Learned estimates of DFT results for known or invented materials (not first-principles results)

[ML-r2SCAN+rVV10 with HSE06 band edges] Im-3m Mo(110) on Pnma Ca2Sn(001) (remark: this method failed a lab check): φBn = 0.40 eV
[ML-r2SCAN+rVV10 with HSE06 band edges] monoclinic ScAl3N4(010) [wurtzite (11-20)] contacted by tetragonal Ir3Si(001) (remark: this method failed a lab check): φBn = 2.67 eV
[ML-r2SCAN+rVV10 with HSE06 band edges] orthorhombic AlGaN2(010) [wurtzite (10-10)] contacted by tetragonal CoPt(100) (remark: this method failed a lab check): φBn = 2.28 eV
[ML-r2SCAN+rVV10 with HSE06 band edges] cubic NaCl(100) contacted by orthorhombic MoP2(010) (remark: this method failed a lab check): φBn = 3.96 eV
[ML-r2SCAN+rVV10 with HSE06 band edges] P-6m2 WC(10-10) on P-3m1 HfS2(0001) (remark: this method failed a lab check): φBn = 0.57 eV
[ML-r2SCAN+rVV10 with HSE06 band edges] wurtz-stannite Cu2MgSiS4(110) contacted by hexagonal NiSb(10-10) (remark: this method failed a lab check): φBn = 2.10 eV
[ML-r2SCAN+rVV10 with HSE06 band edges] trigonal La2O3(0001) contacted by cubic TaC(100), coincidence cell 2 (remark: this method failed a lab check): φBn = 1.65 eV
[ML-r2SCAN+rVV10 with HSE06 band edges] Pnma Pt3Ge2(001) on I-42d CuInTe2(110) (remark: this method failed a lab check): φBn = 0.42 eV
[ML-r2SCAN+rVV10 with HSE06 band edges] Fm-3m Cu(110) on C2/c YNbO4(22-1) (remark: this method failed a lab check): φBn = 1.06 eV
[ML-r2SCAN+rVV10 with HSE06 band edges] P63/mmc Nb4AlC3(0001) on P63mc MgTe(11-20) (remark: this method failed a lab check): φBn = 0.79 eV
[ML-r2SCAN+rVV10 with HSE06 band edges] cubic GaP(110) contacted by fcc Pt(110), coincidence cell 2 (remark: this method failed a lab check): φBn = 1.29 eV
[ML-r2SCAN+rVV10 with HSE06 band edges] orthorhombic AlInN2(100) [wurtzite (11-20)] contacted by orthorhombic YSi(111) (remark: this method failed a lab check): φBn = 0.50 eV